- NaSbO3/Ba0.5Sr0.5TiO3 on K0.5Ag0.5NbO3(001): an ML model of a dielectric-dependent hybrid + spin-orbit coupling (remark: this method failed a lab check) electron barrier from NaSbO₃ into Ba₀.₅Sr₀.₅TiO₃ 1.26 eV
- hexagonal Ti₄GeTlS₂ in P6₃/mmc, (101̄0) surface: ML-r2SCAN E_vac − E_F 3.87 eV